Output of a DFT surrogate for possibly hypothetical materials (not simulated directly)

Crystal, Theory, Remark, Result
Sn/GaP0.8125As0.1875 heterojunction on Si0.5Ge0.5(001), ML-HSE06 + spin-orbit coupling, this method failed a lab check, VBO (Sn relative to GaAs0.1875P0.8125) 0.9 eV
Al0.0625Ga0.9375As0.5625Sb0.4375/Ga0.8125In0.1875Sb heterojunction on Al0.375Ga0.625Sb(001), ML-HSE06 + spin-orbit coupling, this method failed a lab check, VBO (Al0.0625Ga0.9375As0.5625Sb0.4375 relative to In0.1875Ga0.8125Sb) -0.1 eV